Approximate values from a learned model for materials that may not exist:

With ML-r2SCAN with HSE06 band edges, we obtain for the interface between VIr and Si(111), with La segregated at the interface (remark: this method failed a lab check) an electron Schottky barrier of 0.47 eV.